Machine-learning estimates, not calculations

film of cubic TiW (110) [bcc (110)] on tetragonal Zr5Te4 (100) / ML-estimated r²SCAN+rVV10 / interfacial work of separation 1.7 J m⁻²
film of tetragonal Ta5Ge3 (110) on CsCl-type TbZn (100) / ML-estimated r²SCAN+rVV10 / interfacial work of separation 3.5 J m⁻²
film of tetragonal CoGa3 (100) on hexagonal samarium (0001) / ML-estimated r²SCAN+rVV10 / interfacial work of separation 2.9 J m⁻²
lead (111)/beryllium oxide (10−10) (wurtzite structure) / ML-estimated r²SCAN+rVV10 (remark: this method failed a lab check: a work of adhesion's change between two substrates) / interfacial work of separation 0.4 J m⁻²